Machine-learning estimates for materials that may not exist:

C17H17BrN2 (space group P-1) by ML-r2SCAN+rVV10 -> heat of formation 0.0 eV atom⁻¹
AcCuN<sub>4</sub>Zr<sub>2</sub> (space group Cmcm) by ML-DFT-r2SCAN -> heat of formation -1.4 eV atom⁻¹